These calculated values have been blurred a little, so none is exact

At the approximate HSE06 hybrid DFT level, Cu<sub>i</sub> migration in anatase TiO<sub>2</sub> [#141] (charge state +1) shows a barrier to long-range migration in three dimensions of 0.63 eV.
At the approximate r2SCAN meta-GGA level, Sb<sub>i</sub> migration in diamond-cubic Si [#227] (charge state +1) (remark: In r2SCAN a form with the displaced host atom further from the guest, or the host further rearranged, lies up to 0.3 eV below the lowest compact form) shows a barrier to long-range migration in three dimensions of 0.67 eV.
According to approximate r2SCAN meta-GGA, F migration by the interstitial mechanism in Sc2O3 [Ia-3] (bixbyite, charge -1) has a barrier to long-range migration in three dimensions of 2.01 eV.
According to approximate r2SCAN meta-GGA, As<sub>i</sub> migration in diamond-cubic C [#227] (charge state -1) (remark: The program warned of excitonic_instability at the lowest form or on the highest hop, so an electronic state may not be the lowest; At the highest saddle the closed shell isn't the lowest electronic state; If the spin changes on the way, to 2 unpaired electrons, the barrier in r2SCAN could be as low as 7.31 eV; If the spin changes on the way, to 2 unpaired electrons, the barrier in HSE06 could be as low as 7.57 eV) has a barrier to long-range migration in three dimensions of 8.06 eV.
At the approximate r2SCAN meta-GGA level, diffusion of the S<sub>O</sub>-V<sub>O</sub> complex in α-quartz SiO<sub>2</sub> [#154] (charge state 0) (remark: At the highest saddle the closed shell isn't the lowest electronic state) shows a migration barrier along [0 0 1] of 4.47 eV.
At the approximate r2SCAN meta-GGA level, C<sub>i</sub> migration in rhombohedral LaAlO<sub>3</sub> [#167] (charge state +4) shows a 2D migration barrier in the (0 0 1) plane of 2.24 eV.
At the approximate r2SCAN meta-GGA level, Ar<sub>i</sub> migration in rutile GeO<sub>2</sub> [#136] (charge state 0) shows a migration barrier along [0 0 1] of 0.07 eV.
At the approximate r2SCAN meta-GGA level, vanadium migration by the interstitial mechanism in BeO [P63mc] (wurtzite, charge +2, unpaired electrons: 3) shows a 2D migration barrier in the (0 0 1) plane of 1.72 eV.
According to approximate r2SCAN meta-GGA, Zn<sub>i</sub> migration in monoclinic ZrO<sub>2</sub> [#14] (charge state 0) has a barrier to migration along, but not necessarily only along, [0 1 0] of 2.52 eV.
According to approximate HSE06 hybrid DFT, Au migration by the interstitial mechanism in SiC [P63mc] (4H, charge -1) has a 2D migration barrier in the (0 0 1) plane of 1.7 eV.
At the approximate HSE06 hybrid DFT level, Ca<sub>i</sub> migration in rocksalt MgO [#225] (charge state +2) (remark: r2SCAN's barrier changed by -0.37 eV from the smaller supercell to the larger, so it may not be converged in the cell's size; In r2SCAN a form with the displaced host atom further from the guest, or the host further rearranged, lies up to 0.2 eV below the lowest compact form) shows a barrier to long-range migration in three dimensions of 2.04 eV.
According to approximate r2SCAN meta-GGA, La<sub>i</sub> migration in bulk 2H-MoS<sub>2</sub> [#194] (charge state +3) (remark: r2SCAN's barrier changed by -0.38 eV from the smaller supercell to the larger, so it may not be converged in the cell's size) has a 2D migration barrier in the (0 0 1) plane of 1.41 eV.
According to approximate r2SCAN meta-GGA, Ni<sub>i</sub> migration in hexagonal La<sub>2</sub>O<sub>3</sub> [#164] (charge state +2, unpaired electrons: 2) (remark: The lowest form's or the saddle's largest moves, in the smaller cell and then in HSE06, add up to over 0.8 Å, so HSE06's value is less sure) has a 2D migration barrier in the (0 0 1) plane of 1.15 eV.
At the approximate r2SCAN meta-GGA level, Si<sub>i</sub> migration in orthorhombic YF<sub>3</sub> [#62] (charge state 0) shows a migration barrier along [0 1 0] of 0.43 eV.
According to approximate HSE06 hybrid DFT, Pt<sub>i</sub> migration in fluorite-type CaF<sub>2</sub> [#225] (charge state +2) has a barrier to long-range migration in three dimensions of 1.77 eV.
At the approximate r2SCAN meta-GGA level, Ru migration by the interstitial mechanism in GaP [F-43m] (zinc-blende, charge 0, unpaired electrons: 2) shows a barrier to long-range migration in three dimensions of 0.93 eV.
According to approximate HSE06 hybrid DFT, Ag migration by the interstitial mechanism in SrTiO3 [I4/mcm] (tetragonal, charge +2, unpaired electrons: 1) has a barrier to long-range migration in three dimensions of 1.94 eV.
According to approximate r2SCAN meta-GGA, Mn<sub>i</sub> migration in polar orthorhombic HfO<sub>2</sub> [#29] (charge state +3, unpaired electrons: 4) (remark: r2SCAN's barrier changed by +0.44 eV from the smaller supercell to the larger, so it may not be converged in the cell's size) has a migration barrier along [0 0 1] of 2.43 eV.
According to approximate HSE06 hybrid DFT, Br<sub>i</sub> migration in β-Ga<sub>2</sub>O<sub>3</sub> [#12] (charge state +1) has a migration barrier along [0 1 0] of 0.24 eV.
According to approximate r2SCAN meta-GGA, Pt migration by the interstitial mechanism in InGaAs2 [P-4m2] (ordered zinc-blende, charge 0) has a barrier to long-range migration in three dimensions of 0.54 eV.
According to approximate r2SCAN meta-GGA, P migration by the vacancy mechanism in NiSi2 [Fm-3m] (fluorite-type, on Si's site, paired with a vacancy of Si) has a barrier to long-range migration in three dimensions of 1.06 eV.
According to approximate r2SCAN meta-GGA, Au migration by the vacancy mechanism in TiN [Fm-3m] (rock-salt, on Ti's site, paired with a vacancy of Ti) has a barrier to long-range migration in three dimensions of 3.62 eV.
According to approximate r2SCAN meta-GGA, diffusion of the Hf<sub>Ga</sub>-V<sub>Ga</sub> complex in zincblende GaSb [#216] (charge state -2) (remark: At the lowest form or the saddle a carrier is only weakly bound, and spreads over much of the supercell) has a barrier to long-range migration in three dimensions of 1.58 eV.
According to approximate HSE06 hybrid DFT, diffusion of the Ga<sub>B</sub>-V<sub>B</sub> complex in zincblende BAs [#216] (charge state -3) (remark: The r2SCAN search in 216 sites also met a path whose top is at only about 3.4 eV) has a barrier to long-range migration in three dimensions of 4.03 eV.
According to approximate HSE06 hybrid DFT, diffusion of the Ga<sub>Zn</sub>-V<sub>Zn</sub> complex in zincblende ZnTe [#216] (charge state -1) has a barrier to long-range migration in three dimensions of 1.66 eV.
According to approximate HSE06 hybrid DFT, diffusion of the N<sub>O</sub>-V<sub>O</sub> complex in zircon-type ZrSiO<sub>4</sub> [#141] (charge state +1) (remark: In r2SCAN a form with the empty site further from the guest, or the host further rearranged, lies up to 0.5 eV below the lowest compact form; The r2SCAN search in 96 sites also met a path whose top is at only about 1.8 eV) has a migration barrier along [1 0 0] of 1.85 eV.
According to approximate r2SCAN meta-GGA, Cl<sub>i</sub> migration in zincblende BN [#216] (charge state -1) (remark: The final single points moved r2SCAN's barrier by +0.13 eV, so it depends on the k-points, or on which electronic state a run finds; At the highest saddle the closed shell isn't the lowest electronic state; If the spin changes on the way, to 2 unpaired electrons, the barrier in r2SCAN in the smaller cell could be as low as 2.69 eV) has a barrier to long-range migration in three dimensions of 2.5 eV.
At the approximate r2SCAN meta-GGA level, diffusion of the N<sub>C</sub>-V<sub>C</sub> complex in rocksalt TiC [#225] shows a barrier to long-range migration in three dimensions of 3.86 eV.
According to approximate r2SCAN meta-GGA, In<sub>i</sub> migration in corundum Al<sub>2</sub>O<sub>3</sub> [#167] (charge state +1) has a migration barrier along [0 0 1] of 1.34 eV.
At the approximate HSE06 hybrid DFT level, Cl<sub>i</sub> migration in wurtzite GaN [#186] (charge state +1) shows a barrier to long-range migration in three dimensions of 1.15 eV.
According to approximate r2SCAN meta-GGA, Mg<sub>i</sub> migration in cuprite Cu<sub>2</sub>O [#224] (charge state +2) (remark: The lowest form's or the saddle's largest moves, in the smaller cell and then in HSE06, add up to over 0.8 Å, so HSE06's value is less sure) has a barrier to long-range migration in three dimensions of 0.13 eV.
At the approximate HSE06 hybrid DFT level, Sb<sub>i</sub> migration in bulk 2H-WS<sub>2</sub> [#194] (charge state 0, unpaired electrons: 1) (remark: r2SCAN's barrier changed by -0.34 eV from the smaller supercell to the larger, so it may not be converged in the cell's size) shows a 2D migration barrier in the (0 0 1) plane of 0.5 eV.